Approximate values from a learned model for materials that may not exist:

- MoAg2Cu3Y4 (P-6m2): ML-DFT (r2SCAN) solar absorptance αs (opaque) 38 %